Rough figures, taken from calculations and perturbed at random.

According to approximate r2SCAN meta-GGA, the ΔE_m for 3D migration for O-vacancy-assisted migration of O-site Cl in cubic scandium oxide (Sc2O3) (Ia-3, bixbyite, q=+1) (remark: At the lowest form or the saddle a carrier is only weakly bound, and spreads over much of the supercell) equals about 2.05 eV.
In the case of Ga migration by the interstitial mechanism in SiO2 (P3221, α-quartz, charge +3), the migration energy (E_m) parallel to [0 0 1] from approximate r2SCAN meta-GGA is 0.15 eV.
For reference, the approximate r2SCAN meta-GGA migration energy (E_m) parallel to [0 0 1] for interstitial Ge diffusion in monoclinic gallium oxide (Ga2O3) (C2/m, β-phase, q=+4) (remark: In r2SCAN a form with the displaced host atom further from the guest, or the host further rearranged, lies up to 0.1 eV below the lowest compact form) is about 1.01 eV.
The ΔE_m for 3D migration obtained with approximate r2SCAN meta-GGA for Mn migration by the interstitial mechanism in SiGe (F-43m, ordered zinc-blende, charge +1, unpaired electrons: 4) is 0.3 eV.
Question: For interstitial La diffusion in gallium arsenide (GaAs) (q=+3), what is the ΔE_m for 3D migration in approximate r2SCAN meta-GGA? Answer: 1.90 eV.
Q: What is the approximate r2SCAN meta-GGA ΔE_m for 3D migration for Zn migration by the interstitial mechanism in Ge (Fd-3m, diamond-cubic, charge 0) (remark: At the lowest form or the saddle a carrier is only weakly bound, and spreads over much of the supercell)? A: 0.64 eV.
Density functional theory with approximate r2SCAN meta-GGA puts the 2D migration barrier in the (0 1 0) plane for interstitial S diffusion in monoclinic ordered Hf0.5Zr0.5O2 (Pc, ordered ferroelectric, q=-2) (remark: In r2SCAN a form with the displaced host atom further from the guest, or the host further rearranged, lies up to 0.2 eV below the lowest compact form) at 1.3 eV.
Using approximate r2SCAN meta-GGA, we find that the migration energy (E_m) parallel to [0 0 1] for interstitial C diffusion in tetragonal HfSiO4 (I41/amd, zircon-type, q=+4) is 2.2 eV.
This section concerns Fe migration by the interstitial mechanism in MoS2 (P63/mmc, bulk 2H, charge +1, unpaired electrons: 3), whose 2D migration barrier in the (0 0 1) plane in approximate HSE06 hybrid DFT is about 0.17 eV.
At the approximate r2SCAN meta-GGA level, the ΔE_m for 3D migration for interstitial Ar diffusion in rhombohedral lithium tantalum oxide (LiTaO3) (R3c, rhombohedral, q=0) is about 2.6 eV.
At the approximate HSE06 hybrid DFT level, the ΔE_m for 3D migration for Cd-vacancy-assisted migration of Cd-site Ca in cadmium telluride (CdTe) (q=-2) is about 1.2 eV.
Modelling interstitial F diffusion in Pt with approximate r2SCAN meta-GGA, one finds that the ΔE_m for 3D migration is 0.83 eV.
For the 2D migration barrier in the (0 0 1) plane of S migration by the vacancy mechanism in GaN (P63mc, wurtzite, on N's site, paired with a vacancy of N, charge +2) (remark: The guest and the vacancy have formal charges of one sign, so they may repel, and be kept together only by the definition), approximate r2SCAN meta-GGA yields about 4.4 eV.
For the ΔE_m for 3D migration of interstitial As diffusion in cubic yttrium aluminum oxide (Y3Al5O12) (Ia-3d, garnet, q=-1) (remark: In r2SCAN a form with the displaced host atom further from the guest, or the host further rearranged, lies up to 0.4 eV below the lowest compact form; The lowest form's or the saddle's largest moves, in the smaller cell and then in HSE06, add up to over 0.8 Å, so HSE06's value is less sure), approximate HSE06 hybrid DFT yields 1.2 eV.
